tetragonal GeTe (germanium telluride) (P4/nmm, #129), (100) surface / ML-r²SCAN+rVV10 / estimated gap at face: 0.34 eV
tetragonal As6Ni5Pd7Yb4Zn (P4/mmm, #123) / ML-DFT-r2SCAN / spin polarisation at Fermi level: -42 %
cubic Rh(111)/cubic MgAl2O4(111) Schottky contact / ML-r²SCAN+rVV10 with HSE06 band edges (remark: this method failed a lab check) / hole barrier: 3.49 eV
BaCuAs2O7 (P21/c) / ML-DFT-r2SCAN / elastic constant (C44): 32.0 GPa
orthorhombic Ag3RbSe5Tb2 (Cmcm, #63) / ML-r²SCAN+rVV10 / transverse sound speed: 1.91 km/s
LaSm3O6 (P1), at 300 K / ML-DFT-r2SCAN / tunnelling percent of conductivity: 7.3
orthorhombic Ta4TiZn (Cmmm, #65) / ML-DFT-r2SCAN / interband ε2 (5 eV): 12.1
hexagonal Bi2GeSc6 (P-62m, #189) / ML-DFT-r2SCAN / resistivity times mean free path along best axis: 24.9 ×10⁻¹⁶ Ω m²